Neural-network predictions (not first-principles results):

We ran ML-r²SCAN+rVV10 on the (001) facet of AsGaS₄ (space group P2₁/c) and found that its ionization potential is 6.49 eV.
When glassy (In₂O₃)₀.₃₅₅(Ga₂O₃)₀.₂₉₈(SnO₂)₀.₃₄₇ is calculated with ML-r²SCAN+rVV10 (remark: a learned potential made the glass), the E_form is -1.85 eV atom⁻¹.
We ran ML-r²SCAN+U on Na₂Co(H₂P₂O₇)₂·2H₂O (space group P1̄) (remark: without LO-TO splitting) and found that its top zone-centre optical mode is 3479 cm⁻¹.
We ran ML-HSE06 on a neutral O vacancy in Hf₃Cd₂O₈ (space group C2/m) (O-rich chemical potentials) and found that its formation enthalpy is 4.95 eV.